Machine-learning estimates for possibly hypothetical materials

- RaMn2Ni3C6 (space group P-43m, #215): ML-r2SCAN bulk modulus 142 GPa
- Fe2Mn3Sn (space group P63/mmc): ML-r2SCAN bulk modulus 95 GPa
- Bi3SbS6 (space group Cm, #8): ML-r2SCAN+D4 bulk modulus 29.0 GPa
- Hf4PdAg (space group P4/mmm, #123): ML-PBEsol bulk modulus 134 GPa
- Tb2Pd2In (space group Cmmm, #65): ML-r2SCAN bulk modulus 88 GPa
- Sr2Al9GaRh4Au8 (space group R-3m, #166): ML-r2SCAN bulk modulus 107 GPa
- AgZnAlTe3 (space group C2221, #20): ML-r2SCAN+rVV10 bulk modulus 50.6 GPa
- Ag2MgTe2 (space group P-3m1, #164): ML-r2SCAN bulk modulus 52 GPa
- CuZnF4 (space group I-4, #82): ML-r2SCAN bulk modulus 28.6 GPa
- CoPt2 (space group I4/mmm, #139): ML-r2SCAN bulk modulus 239 GPa
- Li7Mn4Si4AgSe16 (space group Cmcm, #63): ML-r2SCAN+rVV10 bulk modulus 37.8 GPa
- ErNbN2 (space group Pnma, #62): ML-r2SCAN bulk modulus 232 GPa